Machine-learning estimates, not calculations

Q: What does ML-r²SCAN+rVV10 give for tetragonal InGaP2(001) [zincblende (100)] deposited on cubic SrSe(100)?
A: The interface separation energy is 0.56 J/m^2.

Task: estimate the ML-r²SCAN+rVV10 result for L21 Co2MnGe(100) deposited on orthorhombic RuP2(101) (remark: this method failed a lab check: work of separation).
Answer: interface separation energy 4.03 J/m^2

Task: estimate the ML-r²SCAN+rVV10 result for P6/mmm ThIr5(10-10) on P63/mmc Ti2AlC(0001).
Answer: interface separation energy 5.68 J/m^2

Q: What does ML-r²SCAN+rVV10 give for cubic ScB12(110) deposited on TiSi2(021) (Cmcm)?
A: The interface separation energy is 2.87 J/m^2.

Q: What does ML-r²SCAN+rVV10 give for cubic MgAu(111) deposited on cubic GaAs(111)B (remark: this method failed a lab check: work of separation)?
A: The interface separation energy is 1.6 J/m^2.

Task: estimate the ML-r²SCAN+rVV10 result for P213 RhSi(100) on I4/mmm TiAl3(101).
Answer: interface separation energy 3.22 J/m^2

Task: estimate the ML-r²SCAN+rVV10 result for NiAs-type RhTe(10-10) deposited on tetragonal TiSb2(101).
Answer: interface separation energy 1.04 J/m^2

Task: estimate the ML-r²SCAN+rVV10 result for cubic LaSe(100) deposited on orthorhombic Zn2SnO4(100) [spinel (110)] (remark: this method failed a lab check: work of separation).
Answer: interface separation energy 2.3 J/m^2